Approximate values from a learned model for possibly hypothetical materials.

| Compound | Space group | Theory | ε2^inter(5 eV) |
|---|---|---|---|
| BaPd4Ge4 | R-3m | ML-DFT (r2SCAN) | 7.03 |
| tetragonal AlZn3Sc2Ge4 | P-4m2, tetragonal | ML-DFT (r2SCAN) | 8.16 |